Predictions of a model fitted to DFT:

With ML-r2SCAN, we obtain for Sm3Y9Zn6Ge12Rh2 (space group P1) a plasma frequency along the direction where it is lowest of 1.4 eV. Calculations on CaPdPt2Ga (space group P4/mmm) with ML-r2SCAN yield a plasma frequency along the direction where it is lowest of 4.4 eV. Calculations on Ti8Al3Zn3IrAu4 (space group P63/m) with ML-r2SCAN yield a plasma frequency along the direction where it is lowest of 1.3 eV. With ML-r2SCAN, we obtain for ZrCo2Cu2Pt4S4 (space group P3m1) a plasma frequency along the direction where it is lowest of 1.0 eV. With ML-r2SCAN+rVV10, we obtain for La6GaAs3P2 (space group C2/m) a plasma frequency along the direction where it is lowest of 1.4 eV. Calculations on Y2AlSb (space group Cmcm) with ML-r2SCAN+rVV10 yield a plasma frequency along the direction where it is lowest of 1.4 eV. Calculations on Hg2SbF6 (space group Cmmm) with ML-r2SCAN+rVV10 yield a plasma frequency along the direction where it is lowest of 0.1 eV. Calculations on Tb3Fe2Pd5Pt15 (space group Ibca) with ML-r2SCAN yield a plasma frequency along the direction where it is lowest of 2.4 eV. With ML-r2SCAN, we obtain for Y7Na4S12 (space group C2/m) a plasma frequency along the direction where it is lowest of 0.6 eV. With ML-r2SCAN, we obtain for Fe2Ir (space group P2/m) a plasma frequency along the direction where it is lowest of 5.0 eV. Calculations on O8Sn (space group I4/mmm) with ML-r2SCAN yield a plasma frequency along the direction where it is lowest of 0.5 eV. Calculations on Sc2Cu3Ga (space group R-3m) with ML-r2SCAN yield a plasma frequency along the direction where it is lowest of 4.6 eV. With ML-r2SCAN, we obtain for Ti6Bi2P (space group P-62m) a plasma frequency along the direction where it is lowest of 1.6 eV. Calculations on RaSrAs6 (space group Cm) with ML-r2SCAN+rVV10 yield a plasma frequency along the direction where it is lowest of 0.5 eV. Calculations on Ti8PdAg3 (space group P4/mmm) with ML-r2SCAN yield a plasma frequency along the direction where it is lowest of 2.6 eV. Calculations on FeCoPt2 (space group P4/mmm) with ML-r2SCAN yield a plasma frequency along the direction where it is lowest of 6.1 eV.